Estimates from a network trained on simulations for known or invented materials (not calculations).

crystal  space group  method  electronic part of the relative permittivity (ε_el)
SrTiTeO6  No. 163  ML-r2SCAN  3.67